- Ba2Pt3CuZn4 in P-4m2, #115: ML-DFT-r2SCAN Fermi-surface rms average of vF 5.93 ×10⁵ m/s
- Nb3GaPd10Pt7 in P63mc, #186: ML-DFT-r2SCAN Fermi-surface rms average of vF 2.72 ×10⁵ m/s
- Si9Te3Pd2Ru2Rh in Fm-3m: ML-DFT-r2SCAN Fermi-surface rms average of vF 4.58 ×10⁵ m/s
- BaCa2Pt2 in I4/mmm, #139: ML-DFT-r2SCAN Fermi-surface rms average of vF 4.84 ×10⁵ m/s
- YMg11Ag in C2/m, #12: ML-DFT-r2SCAN Fermi-surface rms average of vF 6.87 ×10⁵ m/s
- Y2Pt2Ga in Cmmm, #65: ML-DFT-r2SCAN Fermi-surface rms average of vF 5.88 ×10⁵ m/s
- ZnNi2Mo in P21/m, #11: ML-DFT-r2SCAN Fermi-surface rms average of vF 3.54 ×10⁵ m/s
- AsPdAuZn in R3m, #160: ML-DFT-r2SCAN Fermi-surface rms average of vF 7.37 ×10⁵ m/s
- Cu5Ga2Te7 in C2: ML-DFT-r2SCAN Fermi-surface rms average of vF 4.45 ×10⁵ m/s
- Y2CuS in Cmcm, #63: ML-DFT-r2SCAN Fermi-surface rms average of vF 4.30 ×10⁵ m/s
- Zn6PdSe2 in C2/m, #12: ML-r2SCAN+rVV10 Fermi-surface rms average of vF 7.25 ×10⁵ m/s
- TaAgAl in P21/m: ML-DFT-r2SCAN Fermi-surface rms average of vF 5.48 ×10⁵ m/s
- Ru6Ga5Au in Immm: ML-DFT-r2SCAN Fermi-surface rms average of vF 3.79 ×10⁵ m/s
- CuCo8Al2 in C2/m, #12: ML-DFT-r2SCAN Fermi-surface rms average of vF 4.37 ×10⁵ m/s
- RhPt8Al2 in C2/m, #12: ML-DFT-r2SCAN Fermi-surface rms average of vF 2.62 ×10⁵ m/s
- GaNi2N2O4 in Pc, #7: ML-DFT-r2SCAN Fermi-surface rms average of vF 2.06 ×10⁵ m/s